ML-r2SCAN+rVV10 predicts that the Au$_{2}$CdSiSe$_{4}$(101) surface in I$\bar{4}$2m (from the bulk band edges) has an ionization potential of 5.30 eV. ML-DFT-r2SCAN predicts that the Ba$_{2}$Pd(OH)$_{6}$(10$\bar{1}$) surface in P2$_{1}$/c (from the bulk band edges) has an ionization potential of 4.24 eV. ML-r2SCAN+rVV10 predicts that the (001) surface of Cd2SnAs4 in Pnma (from the bulk band edges) has an ionization potential of 4.74 eV. ML-DFT-HSE06 predicts that the Cu$_{2}$MgGeO$_{3}$S(20$\bar{1}$) surface in Cm (from the bulk band edges) has an ionization potential of 6.03 eV. ML-DFT-HSE06 predicts that the (001) surface of Ac2Ge2O7 in P21/c (from the bulk band edges) has an ionization potential of 7.28 eV. ML-r2SCAN+rVV10 gives the Rh$_{2}$SeSBr$_{2}$(20$\bar{1}$) surface in Cm (from the bulk band edges) an ionization potential of 5.95 eV. ML-DFT-r2SCAN gives the magnesium metastannate(001) surface in I4/mcm (from the bulk band edges) an ionization potential of 6.87 eV. ML-DFT-HSE06 predicts that the germanium nitride(111) surface in Fd$\bar{3}$m (from the bulk band edges) has an ionization potential of 6.59 eV. ML-r2SCAN+rVV10 gives the Ca$_{5}$Al$_{2}$As$_{6}$(041) surface in Pbam (from the bulk band edges) an ionization potential of 4.04 eV. ML-r2SCAN+rVV10 gives the Rb$_{3}$BS$_{3}$(001) surface in P2$_{1}$/c (from the bulk band edges) an ionization potential of 3.63 eV. ML-DFT-HSE06 predicts that the (10-14) surface of CaMn(CO3)2 in R-3 (from the bulk band edges) has an ionization potential of 6.60 eV. ML-DFT-HSE06 predicts that the Fe$_{3}$Ta$_{2}$O$_{8}$(001) surface in P$\bar{1}$ (from the bulk band edges) has an ionization potential of 5.51 eV. ML-DFT-HSE06 predicts that the AgGeNbO$_{5}$(110) surface in C2/c (from the bulk band edges) has an ionization potential of 7.45 eV. ML-DFT-r2SCAN predicts that the zinc germanate(011) surface in Pbca (from the bulk band edges) has an ionization potential of 7.34 eV. ML-r2SCAN+U+rVV10 gives the In$_{2}$Cr$_{3}$F$_{8}$(001) surface in P$\bar{1}$ (from the bulk band edges) an ionization potential of 4.61 eV. ML-DFT-r2SCAN predicts that the (211) surface of CaO in Fm-3m (from the bulk band edges) has an ionization potential of 4.29 eV. ML-DFT-HSE06 gives the tantalum pentoxide(001) surface in C2 (from the bulk band edges) an ionization potential of 9.75 eV. ML-DFT-HSE06 gives the (10-1) surface of Ca2VS4 in P21/m (from the bulk band edges) an ionization potential of 4.82 eV. ML-DFT-r2SCAN predicts that the BaMg$_{2}$FeH$_{8}$(101) surface in P4$_{2}$/mmc (from the bulk band edges) has an ionization potential of 3.99 eV. ML-DFT-HSE06 gives the Ge$_{3}$SeO$_{2}$(001) surface in P2$_{1}$/m (from the bulk band edges) an ionization potential of 5.03 eV. ML-DFT-HSE06 gives the magnesium metagermanate(2$\bar{1}$$\bar{1}$3) surface in R$\bar{3}$ (from the bulk band edges) an ionization potential of 8.95 eV. ML-DFT-r2SCAN gives the Ba$_{4}$MnFe$_{2}$S$_{6}$F$_{4}$(001) surface in Cmce (from the bulk band edges) an ionization potential of 4.89 eV. ML-DFT-r2SCAN gives the (100) surface of LiAsF4 in P213 (from the bulk band edges) an ionization potential of 7.75 eV. ML-r2SCAN+U gives the (100) surface of YMnInO5 in Pbam (from the bulk band edges) an ionization potential of 5.93 eV. ML-DFT-HSE06 predicts that the LiAg$_{3}$O$_{2}$(010) surface in Ibam (from the bulk band edges) has an ionization potential of 5.60 eV. ML-DFT-HSE06 gives the magnesium cyanamide(10$\bar{1}$7) surface in R$\bar{3}$m (from the bulk band edges) an ionization potential of 6.24 eV. ML-DFT-HSE06 gives the (331) surface of potassium hexabromoplatinate(IV) in Fm$\bar{3}$m (from the bulk band edges) an ionization potential of 7.24 eV. ML-DFT-HSE06 predicts that the (110) surface of Mn3V2O8 in Cmce (from the bulk band edges) has an ionization potential of 7.35 eV. ML-DFT-HSE06 gives the YCoMnO$_{5}$(10$\bar{1}$) surface in C2/c (from the bulk band edges) an ionization potential of 7.21 eV. ML-r2SCAN+rVV10 gives the (100) surface of C17H14Cl2N2O2 in P-1 (from the bulk band edges) an ionization potential of 5.40 eV. ML-DFT-HSE06 gives the aluminum sulfide(110) surface in Imm2 (from the bulk band edges) an ionization potential of 6.92 eV. ML-DFT-r2SCAN predicts that the BeCdAs$_{4}$S$_{24}$(110) surface in I$\bar{4}$2d (from the bulk band edges) has an ionization potential of 6.37 eV.